# Predictions of a model fitted to DFT for possibly hypothetical materials (not calculations)

- Si0.0625Ge0.9375/Si0.0625Ge0.84375Sn0.09375 on Ge(001): ML-HSE06+SOC (remark: this method failed a lab check) ΔE_v (first layer relative to the second layer) -0.19 eV
- In0.125Al0.125Ga0.75As0.4375Sb0.5625/In0.5625Ga0.4375As heterostructure on GaAs(001): ML-HSE06+SOC (remark: this method failed a lab check) ΔE_v (first layer relative to the second layer) 0.52 eV
- DyRh3Si2 (Cmmm, #65): ML-r2SCAN shear modulus μ 101 GPa
- TlAl2As3 (Cc, #9), aluminum on the thallium site: ML-r2SCAN+rVV10 with HSE06 band edges (remark: further charges may be stable) (-/0) defect level above the top of the valence band 1.63 eV